Estimated by a model fitted to DFT

beta-Ga2O3, pair made of a vacant O site and a substitutional Sc impurity at the Ga site
functional: ML-estimated hybrid DFT (HSE06)
pairing energy (positive if bound) for (Sc_Ga-Va_O)^{×} formed from Sc_Ga^{×} + Va_O^{×}: -0.17 eV